Y3SeTe3 [Cm, monoclinic] was studied in ML-r²SCAN, from the Fermi surface, where its mean plasma frequency equals 2.72 eV.
Within ML-HSE06 hybrid DFT, PdCu2Ba6F18 [C2/c, monoclinic] is found to have an electronic permittivity of 2.42.
Within an ML model of a dielectric-dependent hybrid with spin–orbit coupling, the KTaO3/BaZr0.75Ti0.25O3 interface, (001) orientation, at the in-plane lattice constant of K0.5Na0.5NbO3 (remark: this method failed a lab check) is found to have a hole barrier from the first layer into the second of -0.05 eV.
AlCr on amorphous HfO2 with 4.5 O/nm² between them was studied in ML-r2SCAN meta-GGA (remark: a learned potential made the glass), where its unrelaxed work of separation equals 2.97 J/m².
Within ML-r²SCAN+rVV10, a-(La2O3)0.562(ZrO2)0.438 (remark: a learned potential made the glass) is found to have a density of 6.04 g/cm³.
the BiOI monolayer/Au(110) interface was studied in ML-r²SCAN+rVV10, where its unrelaxed work of separation equals 0.52 J/m².
A neutral Nb vacancy in Y2Nb3Ge4 [P21/c] (Nb-rich) was studied in ML-r2SCAN meta-GGA, where its defect formation energy equals 2.51 eV.
The (01-18) surface plane of Bi4Te2Se [R-3m, rhombohedral] was studied in ML-r2SCAN meta-GGA, where its work function equals 4.19 eV.